Within ML-r2SCAN+rVV10, without spin-orbit coupling, over all directions, InAl5As6 (P-1, #2) is found to have a mean electron mass of 0.37 m_e. Pd2BaF6 (C2/m, #12) was studied in ML-HSE06, where its estimated band gap equals 3.17 eV. amorphous Si19Ge21Se46S14 was studied in ML-r2SCAN+rVV10 (remark: a learned potential made the glass), where its formation energy equals -0.31 eV/atom. The v_O defect in Ca2Sc2Te3PdO13 (Cm, #8) was studied in ML-DD-RSH-CAM (remark: further charges may be stable), where its transition level above valence band (+1/0) equals 2.84 eV.